# Machine-learning estimates for real and hypothetical materials

According to ML-r²SCAN with HSE06's shift, amorphous Sr78Nb22 oxide (remark: a learned potential made the glass; this method failed a lab check) has a n at 633 nm of 1.88. According to ML-r²SCAN with HSE06's shift, a-Si–Al–Hf–O–N (25.4 at.% Si, 7.6 at.% Al, 3.3 at.% Hf, 53.5 at.% O and 10.2 at.% N) (remark: a learned potential made the glass; this method failed a lab check) has a n at 633 nm of 1.65. At the ML-r²SCAN with HSE06's shift level, a-Si$_{14.5}$Y$_{13}$Al$_{9.6}$O$_{62.9}$ (remark: a learned potential made the glass; this method failed a lab check) shows a n at 633 nm of 1.72. At the ML-r²SCAN with HSE06's shift level, amorphous Ir63Ca20Zr17 oxynitride with 17% N (remark: a learned potential made the glass; this method failed a lab check) shows a n at 633 nm of 2.23.